Surrogate-model predictions

Q: What does surrogate DFT-HSE06 give for beryllium at an interstitial site adjacent to oxygen at the nitrogen position (Be_i–O_N) in GaN?
A: The binding energy of the complex (positive = bound) for Fermi energy at the valence band edge is -1.23 eV.

Q: What does surrogate DFT-HSE06 give for a vacant oxygen site adjacent to sulfur at the oxygen position (Va_O–S_O) in sinoite (Si2N2O)?
A: The binding energy of the complex (positive = bound) for Fermi energy at the conduction band edge is 0.34 eV.

Task: estimate the ML-DFT-HSE06 result for Ge on Si's site next to interstitial Co in 3C-SiC [F-43m].
Answer: binding energy of the complex (positive = bound) for Fermi energy at the valence band edge -0.11 eV

Q: What does estimated DFT-HSE06 give for tungsten at the titanium position adjacent to tin at the titanium position (W_Ti–Sn_Ti) in anatase TiO2 [I4_1/amd]?
A: The binding energy of the complex (positive = bound) for Sn_Ti^0 + W_Ti^0 -> (Sn_Ti-W_Ti)^0 is -0.04 eV.